At the ML-DFT-r2SCAN level, ScCo on AlSb(110) shows an interfacial energy γ of 0.3 J m⁻².
According to ML-DFT-r2SCAN, CuGa2 on AlN(10-10) has an interfacial energy γ of 1.7 J m⁻².